formula & space group & method & remark & result \\
\hline
trigonal Ag2 Co1 Cs3 F9 & P$\bar{3}$m1 & ML-r²SCAN & - & resistivity times mean free path along worst axis 222 ×10⁻¹⁶ Ω m² \\
anti-CdI2-type Ta$_{2}$C(01$\bar{1}$1)/Ti(0001) interface & - & ML-r2SCAN+rVV10 & this method failed a lab check & work of adhesion (at most twice the metal's surface energy) 4.71 J/m² \\
cubic F6 Fe1 K2 Li1 & Fm$\bar{3}$m & ML-r2SCAN+U+rVV10 shifted to the HSE06 gap & - & predicted onset above band gap 0.378 eV \\
hexagonal Ga1 O3 Sc1 & P6$_{3}$/mmc & ML-r2SCAN with spin–orbit coupling & - & r2SCAN gap with the coupling 3.58 eV \\
orthorhombic Au3 Hf1 Pd1 Ti4 & Pmc2$_{1}$ & ML-r²SCAN & - & bulk over shear modulus 2.79 \\
tetragonal C$_{12}$H$_{12}$O$_{3}$SeW & I$\bar{4}$ & ML-r2SCAN+rVV10 & - & electron density of states mass 7.5 m_e \\
tetragonal O4 Pt1 Zn2 & P4$_{3}$22 & ML-DD-r2SCANH with spin-orbit coupling & - & excess of the least direct gap over the band gap by DD-r2SCANH 0.010 eV \\
tetragonal Cu8 Ga1 N9 Nb4 & P4mm & ML-r²SCAN & - & elastic constant (C66) 67.1 GPa \\